Estimates from a network trained on simulations for real and hypothetical materials:

With an ML model of a learned potential, we obtain for amorphous Se₄₅As₃₈Si₉Te₈ a density of 4.09 g/cm³.
Calculations on amorphous Zr49Mo26Ti25 oxide with ML-DFT (r2SCAN) (remark: a learned potential made the glass) yield a static dielectric constant of 21.4.
With ML-DFT (r2SCAN), we obtain for triclinic Hf₃Mn₂Cd₉Au₁₀ (P-1, triclinic) a formation energy of -0.29 eV/atom.
Calculations on tetragonal PaNi₃Al₂ (P4/mmm, tetragonal) with ML-DFT (r2SCAN) yield a bulk modulus of 154 GPa.
With ML-DFT (r2SCAN), we obtain for orthorhombic V₃C₂ (Cmcm, orthorhombic) a plasma frequency of 3.77 eV.
With ML-HSE06 + spin-orbit coupling, we obtain for the AlₓGa₁₋ₓAs (x = 0.75)/In₀.₁₈₇₅Ga₀.₈₁₂₅As₀.₇₅Sb₀.₂₅ interface, (001) orientation, at the in-plane lattice constant of InP (remark: this method failed a lab check) an electron barrier from the first layer into the second of -0.50 eV.
Calculations on a fcc Au(110) contact on cubic GaN(110) with ML-r²SCAN+rVV10 with HSE06 band edges (remark: this method failed a lab check) yield an electron barrier of 1.16 eV.
With ML-r²SCAN+rVV10, we obtain for the orthorhombic Ag₃Sn(100)/β-W(111) interface (remark: this method failed a lab check) a work of separation of 3.43 J/m².
Calculations on tetragonal FeNbMoO₆ (P4/mmm, tetragonal) with ML-r²SCANh (remark: without LO-TO splitting) yield a highest zone-center phonon of 832 cm-1.
Calculations on Fm-3m Ca(111) on P63mc ZnO(0001)A with ML-r²SCAN+rVV10 with HSE06 band edges (remark: this method failed a lab check) yield an electron barrier of 0.07 eV.
Calculations on trigonal Ce₂PON (P3m1, trigonal) with ML-DFT (r2SCAN) yield an electron effective mass of 11.0 m_e.
Calculations on amorphous Al₀.₆₄Si₀.₃₆O₀.₉₇N₀.₄₈ with ML-r²SCAN+rVV10 (remark: a learned potential made the glass) yield a formation energy of -2.44 eV/atom.
Calculations on a TaN(10-11) (P-62m) contact on monoclinic Bi₂Se₃O₁₀(110) with ML-r²SCAN+rVV10 with HSE06 band edges (remark: this method failed a lab check) yield an electron barrier of 1.46 eV.
With ML-DFT (r2SCAN), we obtain for the tetragonal ZrTa₂N(112) surface (P4/nmm, tetragonal) a surface energy of 2.40 J/m2.
With ML-DFT (r2SCAN), we obtain for a film of ZrZn on InAlAs₂(001) an interface energy of -0.10 J/m².
With ML-r²SCAN+rVV10 with HSE06 band edges, we obtain for R-3m KLuS2(10-14) on I-42d AgInS2(110) a valence offset (film less substrate) of -0.42 eV.